Properties predicted by machine learning for possibly hypothetical materials (not simulated directly).

With ML-r2SCAN+rVV10, we obtain for As2PdO6 (#14) a predicted energy gap of 1.57 eV.
With an ML model of a dielectric-dependent hybrid with spin–orbit coupling, we obtain for YInO3/BiGa0.25Sc0.75O3 on GdScO3(001) (remark: this method failed a lab check) a conduction band discontinuity ΔE_c (positive if higher in the second layer) of -0.71 eV.
Calculations on In0.8Ge0.2O1.6 deposited on GaN with ML-r2SCAN with hybrid band edges (remark: a learned potential made the glass; this method failed a lab check) yield a conduction band offset (insulator relative to the semiconductor) of -1.25 eV.
With ML-r2SCAN, we obtain for Al4Sb3P (#31) a predicted energy gap of 1.43 eV.
Calculations on Hf2Th3Cu4Au3 (P4mm) with ML-r2SCAN yield a plasma frequency of 3.49 eV.
Calculations on Mg2Si14As7Se12 (#125) with ML-HSE06 yield a predicted energy gap of 0.74 eV.
Calculations on the (013) surface of Mg10Rh4Si6O (Immm) with ML-r2SCAN yield a surface formation energy of 1.13 J/m².
Calculations on the (011) face of BiP5 (#36) with ML-r2SCAN yield a surface formation energy of 0.24 J/m².
Calculations on the (10-1) face of Ir9Si10 (#11) with ML-RPBE yield a surface formation energy of 1.56 J/m².
With ML-r2SCAN, we obtain for the (010) face of LiTa(AsO4)2 (#12) an ionization potential of 8.17 eV.
With ML-r2SCAN, we obtain for Mo2C on GaN(10-10) an interface energy per unit area of 2.21 J/m².
Calculations on Ra3Ge2P2S10 (#19) with ML-r2SCAN+rVV10 (remark: without LO-TO splitting) yield an ω_max(Γ) of 559 cm⁻¹.